Task: estimate the ML model of a dielectric-dependent hybrid + spin-orbit coupling result for BiScO3/PbZr0.25Ti0.75O3 on PrScO3(001) (remark: this method failed a lab check).
Answer: valence band discontinuity ΔEv (positive if higher in BiScO3) -0.19 eV

Q: What does an ML model of a dielectric-dependent hybrid + spin-orbit coupling give for the β-Ga2O3–β-Al0.25Ga1.75O3 heterointerface, coherently strained to (−201)-oriented β-In2O3 (remark: this method failed a lab check)?
A: The valence band discontinuity ΔEv (positive if higher in β-Ga2O3) is 0.03 eV.

Q: What does an ML model of a dielectric-dependent hybrid + spin-orbit coupling give for the sodium antimonate–K0.5Ag0.5Nb0.5Sb0.5O3 heterointerface, coherently strained to (001)-oriented GdScO3 (remark: this method failed a lab check)?
A: The valence band discontinuity ΔEv (positive if higher in NaSbO3) is -0.69 eV.

Q: What does an ML model of a dielectric-dependent hybrid + spin-orbit coupling give for the β-In0.25Ga1.75O3–β-AlGaO3 heterointerface, coherently strained to (001)-oriented β-Al0.5In0.25Ga1.25O3 (remark: this method failed a lab check)?
A: The valence band discontinuity ΔEv (positive if higher in β-In0.25Ga1.75O3) is 0.09 eV.

Q: What does an ML model of a dielectric-dependent hybrid + spin-orbit coupling give for the BaHf0.75Ti0.25O3–BiAl0.25Sc0.75O3 heterointerface, coherently strained to (001)-oriented PbSnO3 (remark: this method failed a lab check)?
A: The valence band discontinuity ΔEv (positive if higher in BaHf0.75Ti0.25O3) is -0.99 eV.

Q: What does an ML model of a dielectric-dependent hybrid + spin-orbit coupling give for the β-Al0.75Ga1.25O3–β-Al1.25Ga0.75O3 heterointerface, coherently strained to (001)-oriented β-Ga2O3 (remark: this method failed a lab check)?
A: The valence band discontinuity ΔEv (positive if higher in β-Al0.75Ga1.25O3) is 0.14 eV.

Task: estimate the ML model of a dielectric-dependent hybrid + spin-orbit coupling result for the β-Al1.5In0.5O3–β-Al1.25In0.25Ga0.5O3 heterointerface, coherently strained to (010)-oriented β-AlIn0.25Ga0.75O3 (remark: this method failed a lab check).
Answer: valence band discontinuity ΔEv (positive if higher in β-Al1.5In0.5O3) -0.09 eV

Q: What does an ML model of a dielectric-dependent hybrid + spin-orbit coupling give for the PbZr0.5Hf0.5O3–SrSn0.5Ti0.5O3 heterointerface, coherently strained to (001)-oriented La0.5Bi0.5ScO3 (remark: this method failed a lab check)?
A: The valence band discontinuity ΔEv (positive if higher in PbZr0.5Hf0.5O3) is 1.09 eV.

Q: What does an ML model of a dielectric-dependent hybrid + spin-orbit coupling give for the BaHf0.5Sn0.5O3–NaTa0.5Sb0.5O3 heterointerface, coherently strained to (001)-oriented SrHf0.5Ge0.5O3 (remark: this method failed a lab check)?
A: The valence band discontinuity ΔEv (positive if higher in BaHf0.5Sn0.5O3) is 0.07 eV.

Q: What does an ML model of a dielectric-dependent hybrid + spin-orbit coupling give for the BaHf0.25Ti0.75O3–strontium stannate heterointerface, coherently strained to (001)-oriented BaZr0.75Sn0.25O3 (remark: this method failed a lab check)?
A: The valence band discontinuity ΔEv (positive if higher in BaHf0.25Ti0.75O3) is 0.72 eV.

Task: estimate the ML model of a dielectric-dependent hybrid + spin-orbit coupling result for the Ca0.5Pb0.5SnO3–LaGa0.75Sc0.25O3 heterointerface, coherently strained to (001)-oriented LaGa0.75Sc0.25O3 (remark: this method failed a lab check).
Answer: valence band discontinuity ΔEv (positive if higher in Ca0.5Pb0.5SnO3) 0.84 eV

Q: What does an ML model of a dielectric-dependent hybrid + spin-orbit coupling give for the SrTi0.75Ge0.25O3–KTa0.75Nb0.25O3 heterointerface, coherently strained to (001)-oriented Sr0.5Pb0.5TiO3 (remark: this method failed a lab check)?
A: The valence band discontinuity ΔEv (positive if higher in SrTi0.75Ge0.25O3) is 0.35 eV.

Q: What does an ML model of a dielectric-dependent hybrid + spin-orbit coupling give for the BaSn0.25Ti0.75O3–lanthanum aluminate heterointerface, coherently strained to (001)-oriented Ba0.5Pb0.5TiO3 (remark: this method failed a lab check)?
A: The valence band discontinuity ΔEv (positive if higher in BaSn0.25Ti0.75O3) is -0.16 eV.

Q: What does an ML model of a dielectric-dependent hybrid + spin-orbit coupling give for the β-Al1.5Ga0.5O3–β-In0.25Ga1.75O3 heterointerface, coherently strained to (001)-oriented β-Al0.75Ga1.25O3 (remark: this method failed a lab check)?
A: The valence band discontinuity ΔEv (positive if higher in β-Al1.5Ga0.5O3) is -0.35 eV.

Q: What does an ML model of a dielectric-dependent hybrid + spin-orbit coupling give for NaTa0.25Sb0.75O3/Ba0.5Sr0.5TiO3 on SrTiO3(001) (remark: this method failed a lab check)?
A: The valence band discontinuity ΔEv (positive if higher in NaTa0.25Sb0.75O3) is -1.07 eV.

Q: What does an ML model of a dielectric-dependent hybrid + spin-orbit coupling give for the KTa0.25Nb0.75O3–strontium titanate heterointerface, coherently strained to (001)-oriented SrSnO3 (remark: this method failed a lab check)?
A: The valence band discontinuity ΔEv (positive if higher in KTa0.25Nb0.75O3) is -0.16 eV.